Crystal & Symmetry & Method & G [GPa] \\
\hline
gallium nickel telluride Ga$_{9}$Ni$_{8}$Te$_{4}$ & P4/m & ML-r²SCAN & 25.4 \\
potassium protactinium nickel germanide KPaNi$_{2}$Ge$_{4}$ & P3 & ML-r²SCAN & 35.0 \\
YSnTePd$_{3}$ & I4/mmm & ML-r²SCAN & 24.3 \\
ordered ScGa$_{0.5}$Al$_{0.5}$O$_{3}$ & P2$_{1}$/c & ML-r²SCAN+D4 & 113 \\
zirconium aluminum antimonide Zr$_{6}$AlSb & Pm$\bar{3}$ & ML-r²SCAN & 44.9 \\
lanthanum europium selenide La$_{4}$EuSe$_{7}$ & R$\bar{3}$m & ML-r²SCAN & 19.2 \\
ZnSe$_{2}$ (zinc diselenide) & P$\bar{4}$2$_{1}$m & ML-r²SCAN+rVV10 & 17.5 \\
ordered Sr$_{0.75}$Ca$_{0.25}$O & Pm$\bar{3}$m & ML-r²SCAN & 63 \\
Na$_{4}$AgO$_{2}$(O$_{2}$)$_{3}$ & Cc & ML-r²SCAN+U+rVV10 & 15.7 \\
NaOsTeO$_{6}$ & P$\bar{3}$1c & ML-r²SCAN & 33.4 \\
Ni$_{2}$Si$_{3}$O$_{8}$ & C2/m & ML-r²SCAN+U & 98 \\
strontium gallium silver sulfide SrGaAg$_{16}$S$_{12}$ & P3m1 & ML-r²SCAN+rVV10 & 12.7 \\
sodium manganese tin oxide Na$_{2}$MnSnO$_{4}$ & Pc & ML-r²SCAN+U & 21.3 \\
ruthenium osmium telluride RuOs$_{2}$Te$_{6}$ & R3 & ML-r²SCAN+rVV10 & 93 \\
Sr-Mg-Zn-Cu compound SrMgZn$_{3}$Cu$_{4}$ & Amm2 & ML-r²SCAN & 33.1 \\
Sc-Mg-Ga compound ScMg$_{2}$Ga & Cmcm & ML-r²SCAN & 35.3 \\